{"formula": "interface between ScB₁₂ and InGaAs₂ (001)", "xc": "ML-r²SCAN with HSE06 band edges", "remark": "this method failed a lab check", "φBn [eV]": -0.21}
{"formula": "RuLa₂Ge", "sg": "P2₁/m, #11", "xc": "ML-DFT (r2SCAN)", "ħω_p [eV]": 2.44}